# Properties predicted by machine learning for materials that may not exist (not calculations)

With ML-r2SCAN, we obtain for a neutral vacancy on the magnesium sublattice in Ac₂Mg₂GaSi (C2/m, No. 12) (magnesium-rich environment) a formation enthalpy of 1.1 eV.
With ML-r2SCAN, we obtain for the a-SiO₂/a-HfO₂ interface with Y–W oxide interlayer (cation ratio 75:25) (remark: a learned potential made the glass; this method failed a lab check; the HfO2 is largely crystalline) a gate threshold voltage shift of -0.30 V.
With ML-r2SCAN, we obtain for Ba6WS6F6 (R-3) a bulk modulus B of 50 GPa.
Calculations on Li₃Ca₂Nb₄BiO₁₆ (C2/c, No. 15) with ML-DD-r2SCANH yield a predicted band gap E_g of 4.7 eV.
Calculations on P21/c ZrO2(11-1) on P63/mmc InGaO3(0001) with ML-r2SCAN+rVV10 with HSE06 band edges yield a valence band lineup (ZrO₂ measured from InGaO₃) of 0.4 eV.
With ML-r2SCAN with HSE06 band edges, we obtain for carbon on the oxygen site in magnesium gallate (MgGa₂O₄) (Imma, No. 74) (remark: further charges may be stable) a (1+/0) charge transition level above the VBM of 2.5 eV.
Calculations on a neutral vacancy on the neptunium sublattice in Tl₂NpO₂F₄ (Pma2, No. 28) (neptunium-rich environment) with ML-r2SCAN yield a formation enthalpy of 13.6 eV.
With ML-r2SCAN, we obtain for Ge(TeO₃)₂ (P2₁/c, No. 14) a static ε_r of 9.